Machine-learning estimates, not calculations

- TiTe2(0001) [P-3m1] on a TaO2(100) [P4_2/mnm] substrate: estimated r²SCAN+rVV10 interfacial work of separation 0.33 J/m2
- film of Sn(100) on LaAlO3(10−14): estimated r²SCAN+rVV10 (remark: this method failed a lab check: a work of adhesion's change between two substrates) interfacial work of separation 0.74 J/m2
- Hf5Si3(10-10) [P6_3/mcm] on a ZrN(100) [Fm-3m] substrate: estimated r²SCAN+rVV10 interfacial work of separation 3.08 J/m2
- film of Co(0001) on Si-terminated Mo3Si(110): estimated r²SCAN+rVV10 (remark: this method has passed no lab check, and failed one on pairs that react) interfacial work of separation 3.93 J/m2